Approximate values: calculated results with some random noise added.

For a system consisting of the Ta2GaC(0001) (P63/mmc)/PtTe(0001) (R-3m) interface, the approximate r2SCAN+rVV10 work of separation is about 2.27 J/m².
This section concerns the Ag(110) (Fm-3m)/Mo3Si(110) (Pm-3n) interface, whose work of separation in approximate r2SCAN+rVV10 is about 3.1 J/m².
If approximate r2SCAN+rVV10 is used for P4/nmm ZrSiS(001) on Fd-3m LaRh2(100), the resulting work of separation is about 1.84 J/m².
In this work, the work of separation for the CrB4(001) (Pnnm)/PtSe2(0001) (P-3m1) interface at the approximate r2SCAN+rVV10 level is about 1.50 J/m².
We consider the MgSe2(110) (Pa-3)/CoSb3(110) (Im-3) interface, for which the approximate r2SCAN+rVV10 work of separation is about 1.2 J/m².
In the approximate r2SCAN+rVV10 description of the PtTe(0001) (R-3m)/CaSb2O6(10-11) (P-31m) interface (remark: this method failed a lab check: work of separation), the work of separation is 0.5 J/m².
If approximate r2SCAN+rVV10 is used for the Ag2MoO4(111) (Fd-3m)/RbLuS2(0001) (R-3m) interface, the resulting work of separation is 1.7 J/m².
